These calculated values have been blurred a little, so none is exact

[approximate DFT-HSE06] alpha-quartz silicon(IV) oxide, As_{Si}-V_{Si} pair (remark: As_Si–v_Si(-1) has rearranged away from the named sites; the host may rearrange around As_Si–v_Si(-1); As_Si–v_Si(-3) may not be converged): transition level (-/3-) above Ev = 5.64 eV
[approximate DFT-HSE06] diamond cubic elemental silicon, C_{i}-H_{i} pair: donor level (+/0) above Ev = 0.26 eV
[approximate DFT-HSE06] o-hafnium(IV) oxide (Pca2_1, #29), Zr_{Hf}-O_{i} pair (remark: the host may rearrange around Zr_Hf–O_i(+2)): transition level (2+/0) above Ev = 0.81 eV
[approximate DFT-HSE06] beta-Ga2O3 (C2/m), Ca on Ga's site: acceptor ionization energy (0/-) = 0.73 eV
[approximate DFT-HSE06] wurtzite aluminium nitride, C_{N}-Ge_{Al} pair: transition level (0/2-) above Ev = 5.8 eV
[approximate DFT-HSE06] 4H-carborundum, B_{Si}-F_{i} pair (remark: B_Si–F_i can rearrange into a lower defect; at or just beyond a band edge in HSE06): donor level (+/0) above Ev = -0.12 eV
[approximate DFT-HSE06] rock-salt magnesium monoxide, F_{O}-V_{Mg} pair: acceptor ionization energy (0/-) = 0.37 eV
[approximate DFT-HSE06] β-trisilicon tetranitride, O_{N}-Si_{N} pair: transition level (2+/0) above Ev = 2.37 eV
[approximate DFT-HSE06] hexagonal lanthanum sesquioxide (P-3m1, #164), Si_{La}-Sr_{La} pair: transition level (0/2-) above Ev = 4.47 eV
[approximate DFT-HSE06] alpha-Al2O3 (R-3c), C on O's site next to Ca on Al's site (remark: the host may rearrange around C_O–Ca_Al(+2)): double donor level (2+/+) above Ev = 2.39 eV
[approximate DFT-HSE06] c-diindium trioxide, Zr_{In}-V_{O} pair: triple donor level (3+/2+) above Ev = 2.12 eV
[approximate DFT-HSE06] HfZrO4 (Pc), F on O's site next to interstitial O, an ordered alloy (remark: the host may rearrange around F_O–O_i(+1); F_O–O_i(-1) has rearranged away from the named sites): transition level (+/-) above Ev = 1.89 eV